# Approximate values from a learned model for possibly hypothetical materials

When MgMnSi (P4/nmm) is calculated with ML-DFT (r2SCAN), the average linear thermal expansion coefficient at 300 K is 14.7 ×10⁻⁶ K⁻¹.
We ran ML-DFT (r2SCAN) on Zr5Al3 (P63/mcm) and found that its average linear thermal expansion coefficient at 300 K is 7.6 ×10⁻⁶ K⁻¹.
When Ca7La2SiAg2GeB2 (P-62m) is calculated with ML-r2SCAN, quasi-harmonic to first order, the r2SCAN-calculated average linear thermal expansivity at T = 300 K is 14.5 ×10⁻⁶ K⁻¹.
When Fe3P4 (Immm) is calculated with ML-r2SCAN, quasi-harmonic to first order, the r2SCAN-calculated average linear thermal expansivity at T = 300 K is 7.1 ×10⁻⁶ K⁻¹.
We ran ML-r2SCAN+rVV10 on Ga4In2S9 (P-3c1) and found that its average linear thermal expansion coefficient at 300 K is 10.7 ×10⁻⁶ K⁻¹.
When Hf4TaC4 (Immm) is calculated with ML-r2SCAN, quasi-harmonic to first order, the r2SCAN-calculated average linear thermal expansivity at T = 300 K is 5.2 ×10⁻⁶ K⁻¹.
When Ta3N4 (Immm) is calculated with ML-DFT (r2SCAN), the average linear thermal expansion coefficient at 300 K is 5.9 ×10⁻⁶ K⁻¹.
We ran ML-r2SCAN, quasi-harmonic to first order on YRh(CoO3)2 (R-3) and found that its r2SCAN-calculated average linear thermal expansivity at T = 300 K is 4.8 ×10⁻⁶ K⁻¹.
We ran ML-r2SCAN, quasi-harmonic to first order on Ca8La7Bi8AlSe32 (Cm) and found that its r2SCAN-calculated average linear thermal expansivity at T = 300 K is 13.1 ×10⁻⁶ K⁻¹.
When Ba2La3Mg3Al4 (P4/nmm) is calculated with ML-DFT (r2SCAN), the average linear thermal expansion coefficient at 300 K is 15.1 ×10⁻⁶ K⁻¹.
We ran ML-r2SCAN+rVV10 on NpSe (neptunium monoselenide) (P-3m1) and found that its average linear thermal expansion coefficient at 300 K is 11.1 ×10⁻⁶ K⁻¹.
When Ta3Ge2C2 (P-3m1) is calculated with ML-r2SCAN, quasi-harmonic to first order, the r2SCAN-calculated average linear thermal expansivity at T = 300 K is 7.4 ×10⁻⁶ K⁻¹.
When ordered Sn0.25Ge0.5Si0.25 (P-4m2) is calculated with ML-DFT (r2SCAN), the average linear thermal expansion coefficient at 300 K is 5.7 ×10⁻⁶ K⁻¹.
We ran ML-DFT (r2SCAN) on Y3NiRu2 (P4/mmm) and found that its average linear thermal expansion coefficient at 300 K is 9.3 ×10⁻⁶ K⁻¹.
When Th2C2Si (C2/c) is calculated with ML-r2SCAN, quasi-harmonic to first order, the r2SCAN-calculated average linear thermal expansivity at T = 300 K is 6.2 ×10⁻⁶ K⁻¹.
When Li2MgO2 (P42/nmc) is calculated with ML-DFT (r2SCAN), the average linear thermal expansion coefficient at 300 K is 14.4 ×10⁻⁶ K⁻¹.
When LaCoN2 (I-42d) is calculated with ML-DFT (r2SCAN), the average linear thermal expansion coefficient at 300 K is 7.5 ×10⁻⁶ K⁻¹.
We ran ML-DFT (r2SCAN) on NbWFe4 (P-4m2) and found that its average linear thermal expansion coefficient at 300 K is 7.4 ×10⁻⁶ K⁻¹.
We ran ML-DFT (r2SCAN) on GeNb3O6 (P63/mcm) and found that its average linear thermal expansion coefficient at 300 K is 8.9 ×10⁻⁶ K⁻¹.
When Be3V2Cd2O10 (Pm) is calculated with ML-DFT (r2SCAN), the average linear thermal expansion coefficient at 300 K is 6.0 ×10⁻⁶ K⁻¹.
When V2PdAu2N (P1) is calculated with ML-r2SCAN, quasi-harmonic to first order, the r2SCAN-calculated average linear thermal expansivity at T = 300 K is 11.1 ×10⁻⁶ K⁻¹.
When Ca4GaSb (Pnma) is calculated with ML-DFT (r2SCAN), the average linear thermal expansion coefficient at 300 K is 16.7 ×10⁻⁶ K⁻¹.
When C20H18 (C2) is calculated with ML-r2SCAN+rVV10, quasi-harmonic to first order, the r2SCAN-calculated average linear thermal expansivity at T = 300 K is 24.4 ×10⁻⁶ K⁻¹.
We ran ML-r2SCAN, quasi-harmonic to first order on TiTaSnN (P-3m1) and found that its r2SCAN-calculated average linear thermal expansivity at T = 300 K is 9.0 ×10⁻⁶ K⁻¹.
When In6MoO12 (R-3) is calculated with ML-DFT (r2SCAN), the average linear thermal expansion coefficient at 300 K is 9.5 ×10⁻⁶ K⁻¹.
When Ta49BiMo3W7 (Fmmm) is calculated with ML-r2SCAN, quasi-harmonic to first order, the r2SCAN-calculated average linear thermal expansivity at T = 300 K is 6.1 ×10⁻⁶ K⁻¹.
We ran ML-r2SCAN, quasi-harmonic to first order on Sr4Ca4Tl9Bi7 (P2/m) and found that its r2SCAN-calculated average linear thermal expansivity at T = 300 K is 21.6 ×10⁻⁶ K⁻¹.
When Ta6Pd16Si7 (Fm-3m) is calculated with ML-DFT (r2SCAN), the average linear thermal expansion coefficient at 300 K is 9.3 ×10⁻⁶ K⁻¹.
When Zr2Ge2Cu5 (C2/m) is calculated with ML-r2SCAN, quasi-harmonic to first order, the r2SCAN-calculated average linear thermal expansivity at T = 300 K is 12.3 ×10⁻⁶ K⁻¹.
When C8H8ClNO2 (P21) is calculated with ML-r2SCAN, quasi-harmonic to first order, the r2SCAN-calculated average linear thermal expansivity at T = 300 K is 22.3 ×10⁻⁶ K⁻¹.
We ran ML-DFT (r2SCAN) on MoC (molybdenum monocarbide) (Immm) and found that its average linear thermal expansion coefficient at 300 K is 4.8 ×10⁻⁶ K⁻¹.
We ran ML-DFT (r2SCAN) on MgInP3 (Cc) and found that its average linear thermal expansion coefficient at 300 K is 5.8 ×10⁻⁶ K⁻¹.